Surrogate-model predictions

compound  system  functional  E_b (In_Hf^{-1} + Fe_i^{0} → (In_Hf–Fe_i)^{-1}, positive = bound) [eV]
monoclinic HfO2  Fe–In complex (Fe_i–In_Hf)  ML-predicted HSE06 hybrid DFT  0.22